ML estimates for materials that may not exist (not simulated directly)

1. La5Sn7Pd4Au3 (P4mm), (100) surface: ML-r²SCAN work function Φ 3.9 eV
2. FeTa2O6 (Pbcn), O migration by the vacancy mechanism, charge: -2, path: the easiest: ML-r²SCAN+U on a learned potential's paths barrier height for migration 1.2 eV
3. BaCd2Ti2O7 (I4/mmm, no. 139): ML-HSE06 estimated energy band gap 3.3 eV
4. In (P63/mmc), dilute Ti solute: ML-r²SCAN dissolution energy from the elemental solute 0.4 eV
5. Si(110) with a TaCr2 overlayer, with Se segregation: ML-r²SCAN with HSE06 band edges (remark: this method failed a lab check) φBn 0.4 eV
6. Sc6Si14Sb35Se45 glass: ML-r²SCAN+D3 (remark: a learned potential made the glass) formation energy per atom (ΔEf) -0.3 eV/atom
7. bilayer ThLaTe6: ML-r²SCAN+rVV10 (remark: this method failed a lab check) separation energy per unit area 0.36 J/m^2
8. LuMn2Cu2Zn (Cmmm): ML-r²SCAN electrical resistivity at 300 K 39 micro-ohm cm
9. CrMnSr2 (I41/amd), (001) surface: ML-r²SCAN surface formation energy 0.4 J/m^2
10. amorphous Ge17Te5Se78: ML-r²SCAN+D3 (remark: a learned potential made the glass) formation energy per atom (ΔEf) -0.1 eV/atom
11. Zr63Ta8B29 glass: ML-r²SCAN (remark: a learned potential made the glass; the modulus is about 15% above a fully relaxed glass's) E 112 GPa
12. ScSb (scandium antimonide) (P63mc, no. 186): ML-HSE06 estimated energy band gap 0.3 eV
13. HfMg2N (P63/mmc), (10-12) surface: ML-r²SCAN work function Φ 3.6 eV
14. CaGe2O5 (Pbam), Li on Ca's site: ML-r²SCAN with HSE06 band edges (remark: further charges may be stable) acceptor ionization energy (0/-1) 1.7 eV
15. Mg3Zn2Be(111) surface (Fd-3m, no. 227): ML-r²SCAN work function Φ 3.7 eV
16. Gd2Rh2Pb(512) surface (Immm, no. 71): ML-RPBE energy of adsorption of CO (GGA-RPBE) -1.6 eV